Please note that all values here are machine-learned estimates of the indicated method's results, not actual calculations or measurements. Some random noise has been added.

The entry for Be on Ge's site next to Re on Ge's site in zinc-blende SiGe (F-43m, an ordered alloy) records the ML-predicted DFT-HSE06 binding energy E<sub>b</sub> (positive if bound) for neutral pair from neutral constituents as 0.1 eV.
Estimated relaxed work of separation (cost per unit area of detaching the film, with the impurity on the more favourable face) for W(110)/CaF₂(111) with oxygen at 5.2 atoms per nm² between film and substrate (remark: not checked against measurements) (ML-predicted DFT-r2SCAN): 0.44 J/m^2.
We consider the TiN(001)/Mo-terminated Mo₂B(001) stack with 1.2e15 atoms/cm² of titanium between the layers (remark: not checked against measurements), for which the ML-predicted DFT-r2SCAN relaxed separation work is about 2.7 J/m^2.
The entry for a defect pair of Ag on the Be site and Sb on the O site in wurtzite BeO records the ML-predicted DFT-HSE06 binding energy of the complex (neutral pair from neutral constituents, isolated defects minus complex) as about 2.0 eV.
[ML-predicted DFT-r2SCAN] The minimum segregation energy (interface minus semiconductor interior, at the most favourable site) for interstitial sulfur at the Ni₃Sn₄ (relaxed from COD 2106093)/Ge(110) interface (remark: an idealized interface) is about -3.2 eV.
Estimated solute segregation energy (energy with the dopant at its preferred interface site less that with it in the semiconductor) for a single sulfur interstitial at an interface site in the ZrGe/Si(111) stack (remark: an idealized interface) (ML-predicted DFT-r2SCAN): -2.3 eV.
Checked the ML-predicted DFT-HSE06 complex binding energy (neutral defects, > 0 is attractive) for the (Mg_Ti + Sc_i) complex in antiferrodistortive strontium titanate and got 4.67 eV.
With ML-predicted r2SCAN+rVV10, the relaxed work of separation (impurity left on the energetically preferred surface) for an overlayer of NiAl(110) on WSi-terminated W₅Si₃(110) with 13.4 nitrogen atoms per square nanometre at the buried interface (remark: this method has passed no lab check, and failed one on pairs that react) is about 2.0 J/m^2.
The short answer is that the ML-predicted DFT-r2SCAN interfacial work of separation (both surfaces relaxed, impurity retained by the one that binds it more strongly) for Rh(001) on β-silicon nitride-structured Si₃N₄(0001) with 1.2e15 hydrogen atoms per square centimetre where the two meet (remark: not checked against measurements) is 1.2 J/m^2.
ML-predicted DFT-HSE06 predicts the pairing energy (> 0 is attractive) for neutral pair from neutral constituents for Pd at an interstitial site complexed with Al at an interstitial site in cubic calcium fluoride to be 1.01 eV.
Here the incremental interstitial binding energy for the P4V complex in diamond cubic Si after capturing one molybdenum atom in an interstitial position (remark: all defects neutral) is given by ML-predicted DFT-HSE06 as 2.08 eV.
